Crystal  Space group  Case  Functional  Remark  Result
trigonal silica(10-10)/orthorhombic ditungsten carbide (010)  -  -  ML-r²SCAN+rVV10  this method failed a lab check  work of separation W$_{sep}$ 4.03 J m-2
Ta3BeB5  P-62m  neutral Ta vacancy, Ta-rich  ML-r2SCAN  -  energy of formation 1.77 eV
Mg3 N2 Sc1  #194  neutral missing N atom, nitrogen chemical potential at its upper limit  ML-r2SCAN  -  energy of formation 3.98 eV
aluminum arsenide/In$_{0.125}$Al$_{0.875}$As$_{0.125}$Sb$_{0.875}$ interface, coherently strained to (001)-oriented GaAs  -  -  ML-HSE06 with spin–orbit coupling  this method failed a lab check  valence band lineup (first layer measured from the second layer) -1.31 eV